Predictions of a model fitted to DFT for possibly hypothetical materials:

Formula; Symmetry; Case; Functional; Remark; Result
V₃C; No. 182; (10-10) surface; ML-r2SCAN; -; fluorine adsorption energy calculated with the r²SCAN functional -2.76 eV
Sr(111) on top of BaO(110); -; -; ML-r2SCAN+rVV10; this method failed a lab check; separation work 1.04 J/m²
Y₃Bi₅O₁₂; No. 217; -; ML-r2SCAN; -; εs 20.2
Ca₂ZrTiGe₂O₁₀; No. 2; (01-1) surface; ML-r2SCAN; -; VBM depth below vacuum 6.77 eV